Surrogate-model predictions

| formula | symmetry | case | functional | remark | result |
|---|---|---|---|---|---|
| monoclinic HfO₂ | P2₁/c | Fᵢ-Mo_Hf pair | ML-estimated HSE | shallow levels aren't counted | transition level above valence band (0/-1) 3.54 eV |
| 4H-SiC | P63mc | Ge on C's site next to Te on C's site | ML-HSE | shallow levels aren't counted | transition level above valence band (+2/0) 2.39 eV |